Estimates from a network trained on simulations for materials that may not exist (not simulated directly)

Mg on top of H-terminated diamond(110) by ML-r2SCAN with HSE06 band edges (remark: this method failed a lab check) => n-type Schottky barrier height 4.86 eV
ReB2 on top of SiGe(001) by ML-r2SCAN with HSE06 band edges (remark: this method failed a lab check) => n-type Schottky barrier height 0.66 eV
Tb on top of Ga2AsP(110) by ML-r2SCAN with HSE06 band edges (remark: this method failed a lab check; 4f levels left out) => n-type Schottky barrier height 0.97 eV
Ta2AlC on top of Si(111), with Sn segregated at the interface by ML-r2SCAN with HSE06 band edges (remark: this method failed a lab check) => n-type Schottky barrier height 0.32 eV
ZrGe2 on top of diamond(001) by ML-r2SCAN with HSE06 band edges (remark: this method failed a lab check) => n-type Schottky barrier height 3.98 eV
ZrVSi on CdS(000-1) by ML-r2SCAN with HSE06 band edges (remark: this method failed a lab check) => n-type Schottky barrier height 0.35 eV
WIr3 on top of 4H-SiC(000-1) by ML-r2SCAN with HSE06 band edges (remark: this method failed a lab check) => n-type Schottky barrier height 1.05 eV
CuGa2 on AlN(10-10) by ML-r2SCAN with HSE06 band edges (remark: this method failed a lab check) => n-type Schottky barrier height 2.58 eV
NbIr on top of GaN(10-10) by ML-r2SCAN with HSE06 band edges (remark: this method failed a lab check) => n-type Schottky barrier height 0.85 eV
Ti2AlC on top of AlGaN2(000-1) by ML-r2SCAN with HSE06 band edges (remark: this method failed a lab check) => n-type Schottky barrier height 0.86 eV
YTe on top of GaN(10-10) by ML-r2SCAN with HSE06 band edges (remark: this method failed a lab check) => n-type Schottky barrier height 0.70 eV
TiB on AlGaN2(000-1) by ML-r2SCAN with HSE06 band edges (remark: this method failed a lab check) => n-type Schottky barrier height 0.97 eV
ErAs on diamond(111) by ML-r2SCAN with HSE06 band edges (remark: this method failed a lab check; 4f levels left out) => n-type Schottky barrier height 3.99 eV
LaSi2 on top of AlGaN2(10-10) by ML-r2SCAN with HSE06 band edges (remark: this method failed a lab check) => n-type Schottky barrier height 1.54 eV
CrSi on top of Ge(111) by ML-r2SCAN with HSE06 band edges (remark: this method failed a lab check) => n-type Schottky barrier height 0.60 eV
CrSi on top of GaN(000-1) by ML-r2SCAN with HSE06 band edges (remark: this method failed a lab check) => n-type Schottky barrier height 0.18 eV
In on top of 6H-SiC(0001) by ML-r2SCAN with HSE06 band edges (remark: this method failed a lab check) => n-type Schottky barrier height 1.00 eV
CaAg on top of GaN(0001) by ML-r2SCAN with HSE06 band edges (remark: this method failed a lab check) => n-type Schottky barrier height 0.97 eV
Zr2Cu on top of Ge(001) by ML-r2SCAN with HSE06 band edges (remark: this method failed a lab check) => n-type Schottky barrier height 0.43 eV
Y on top of AlN(000-1) by ML-r2SCAN with HSE06 band edges (remark: this method failed a lab check) => n-type Schottky barrier height 1.98 eV
NbIr on Si(111), with segregated Zn by ML-r2SCAN with HSE06 band edges (remark: this method failed a lab check) => n-type Schottky barrier height 0.56 eV
VSn2 on GaN(10-10) by ML-r2SCAN with HSE06 band edges (remark: this method failed a lab check) => n-type Schottky barrier height 0.85 eV
TaIr on top of AlN(10-10) by ML-r2SCAN with HSE06 band edges (remark: this method failed a lab check) => n-type Schottky barrier height 2.78 eV
Hf2Au on top of AlGaSb2(001) by ML-r2SCAN with HSE06 band edges (remark: this method failed a lab check) => n-type Schottky barrier height 0.40 eV
Zr2Rh on CdTe(001) by ML-r2SCAN with HSE06 band edges (remark: this method failed a lab check) => n-type Schottky barrier height 0.32 eV
TaSi2 on top of O-terminated diamond(111) by ML-r2SCAN with HSE06 band edges (remark: this method failed a lab check) => n-type Schottky barrier height 2.69 eV
PdSi on top of AlN(0001) by ML-r2SCAN with HSE06 band edges (remark: this method failed a lab check) => n-type Schottky barrier height 2.72 eV
MoIr on top of InAlAs2(001) by ML-r2SCAN with HSE06 band edges (remark: this method failed a lab check) => n-type Schottky barrier height 0.62 eV
YAs on top of AlN(10-10) by ML-r2SCAN with HSE06 band edges (remark: this method failed a lab check) => n-type Schottky barrier height 2.58 eV
Pt5Ga3 on top of BAs(110) by ML-r2SCAN with HSE06 band edges (remark: this method failed a lab check) => n-type Schottky barrier height 1.45 eV
PtAl2 on top of AlAs(110) by ML-r2SCAN with HSE06 band edges (remark: this method failed a lab check) => n-type Schottky barrier height 0.91 eV
RuB2 on top of AlN(000-1) by ML-r2SCAN with HSE06 band edges (remark: this method failed a lab check) => n-type Schottky barrier height 1.79 eV